Estimated by a model fitted to DFT

{"formula": "Sc(0001)/FeB-structured ZrSi(210)", "xc": "ML-estimated r²SCAN+rVV10", "remark": "this method has passed no lab check, and failed one on pairs that react", "interface separation energy [J/m^2]": 3.21}
{"formula": "Fm-3m VH2(111) on P-62m TaN(10-11)", "xc": "ML-estimated r²SCAN+rVV10", "work of separation per unit area [J/m^2]": 2.66}
{"formula": "Ibam Na3AgO2(110) on Fm-3m MgO(100)", "xc": "ML-estimated r²SCAN+rVV10", "work of separation per unit area [J/m^2]": 0.89}
{"formula": "C2/c CaGa4O7(20-1) on P63/m PrBr3(10-10)", "xc": "ML-estimated r²SCAN+rVV10", "work of separation per unit area [J/m^2]": 0.52}
{"formula": "trigonal Sc₂C(0001)/rhombohedral AlF₃(0001) interface", "xc": "ML-estimated r²SCAN+rVV10", "remark": "this method failed a lab check: work of separation", "work of separation per unit area [J/m^2]": 1.86}
{"formula": "H-phase Ti₂AlN(101̄0)/tetragonal FePt(001) interface", "xc": "ML-estimated r²SCAN+rVV10", "work of separation per unit area [J/m^2]": 2.96}
{"formula": "SiO₂(100) (P4₁2₁2)/tetragonal SnO₂(110) interface", "xc": "ML-estimated r²SCAN+rVV10", "work of separation per unit area [J/m^2]": 2.94}
{"formula": "hexagonal Ti₂AlC(0001)/orthorhombic perovskite GdGaO₃(110) interface", "xc": "ML-estimated r²SCAN+rVV10", "remark": "this method failed a lab check: work of separation", "work of separation per unit area [J/m^2]": 3.3}
{"formula": "ferroelectric orthorhombic HfO₂(210)/cubic BeSe(110) interface", "xc": "ML-estimated r²SCAN+rVV10", "work of separation per unit area [J/m^2]": 1.24}
{"formula": "Cmcm TaB(010) on P42/mnm RuO2(110)", "xc": "ML-estimated r²SCAN+rVV10", "work of separation per unit area [J/m^2]": 5.17}
{"formula": "Pm-3m CoGa(110) on R3m KNO3(11-20)", "xc": "ML-estimated r²SCAN+rVV10", "remark": "this method failed a lab check: work of separation", "work of separation per unit area [J/m^2]": 0.53}
{"formula": "hexagonal MoSe₂(0001)/cubic CsF(100) interface", "xc": "ML-estimated r²SCAN+rVV10", "work of separation per unit area [J/m^2]": 0.24}